Calculated results with some random noise added

When the Li-Y pair (Li_Al–Y_Al) in AlN (aluminum nitride) is calculated with approximate HSE06 (remark: the host may rearrange around Li_Al–Y_Al(+2); the host may rearrange around Li_Al–Y_Al(+1)), the (+1/+2) defect level above the top of the valence band is -0.26 eV.
When the Ca-Ge pair (Ca_Al–Ge_Al) in sapphire (Al₂O₃) is calculated with approximate HSE06, the (+1/+2) defect level above the top of the valence band is 0.69 eV.
We ran approximate HSE06 on the As-Cl pair (As_Si–Cl_C) in 4H-SiC and found that its (-1/0) defect level above the top of the valence band is 3.2 eV.
When the Ge-Hf pair (Ge_Ga–Hf_Ga) in beta-Ga₂O₃ (C2/m, no. 12) is calculated with approximate HSE06 (remark: at or just beyond a band edge in HSE06), the (0/+2) defect level above the top of the valence band is 4.13 eV.
We ran approximate HSE06 on the Ge-N pair (Ge_Si–N_Si) in Si and found that its (0/+1) defect level above the top of the valence band is -0.09 eV.
When Sn on Hf's site next to interstitial N in monoclinic HfO2 (P21/c) is calculated with approximate HSE06, the (+1/+2) defect level above the top of the valence band is 2.03 eV.
We ran approximate HSE06 on the C-O pair (C_B–O_N) in hexagonal BN and found that its (0/+1) defect level above the top of the valence band is 2.79 eV.
When the Ti-H pair (Ti_Si–Hᵢ) in beta-Si₃N₄ is calculated with approximate HSE06, the (-1/0) defect level above the top of the valence band is 2.75 eV.
When N on P's site next to a vacancy of In in zinc-blende InP (F-43m) is calculated with approximate HSE06 (remark: N_P–v_In(+1) can rearrange into a lower defect; the host may rearrange around N_P–v_In(+1); N_P–v_In can rearrange into a lower defect), the (-2/+1) defect level above the top of the valence band is 0.86 eV.
When F on O's site next to a vacancy of Ge in rutile GeO2 (P42/mnm) is calculated with approximate HSE06 (remark: the host may rearrange around F_O–v_Ge(0); F_O–v_Ge can rearrange into a lower defect), the (-2/0) defect level above the top of the valence band is 1.4 eV.
When the Si-Ta pair (Si_Zr–Ta_Zr) in m-ZrO₂ is calculated with approximate HSE06, the (-1/+1) defect level above the top of the valence band is 4.95 eV.
We ran approximate HSE06 on an oxygen divacancy (V_O–V_O) in zircon (ZrSiO₄) and found that its (-3/-2) defect level above the top of the valence band is 6.77 eV.
When a vacancy of Se next to a vacancy of Se in zinc-blende ZnSe (F-43m) is calculated with approximate HSE06, the (+2/+4) defect level above the top of the valence band is 0.66 eV.
We ran approximate HSE06 on the Mo-Zn pair (Mo_In–Zn_In) in bixbyite In₂O₃ and found that its (+1/+2) defect level above the top of the valence band is 1.52 eV.
We ran approximate HSE06 on an As vacancy in AlAs (aluminum arsenide) and found that its (-1/+1) defect level above the top of the valence band is 1.06 eV.
When Ti on Hf's site next to a vacancy of Si in HfSiO4 (I41/amd) is calculated with approximate HSE06 (remark: Ti_Hf–v_Si(-4) may not be converged; Ti_Hf–v_Si can rearrange into a lower defect), the (-4/-3) defect level above the top of the valence band is 2.73 eV.